Surrogate-model predictions

Crystal & Method & Remark & Work of separation [J/m²] \\
\hline
interface between La(111) and BaF2(110) & ML-predicted r2SCAN+rVV10 & this method failed a lab check: a work of adhesion's change between two substrates & 0.75 \\
P6/mmm LaZn5(10-10) on a P63/mmc RhTe(10-10) substrate & ML-predicted r2SCAN+rVV10 & - & 2.17 \\
P63/mcm Ti5Si3(0001) on Fd-3m Bi2Ru2O7(111) & ML-predicted r2SCAN+rVV10 & - & 4.51 \\
Fd-3m LaRh2(111) on a P4/mmm TaRu(110) substrate & ML-predicted r2SCAN+rVV10 & - & 3.46 \\